Within ML-r2SCAN+rVV10, Cu3Au(111) on a Fe2P-type Pd2Si(11−21) substrate (remark: this method failed a lab check) is found to have a work of separation of 2.84 J/m².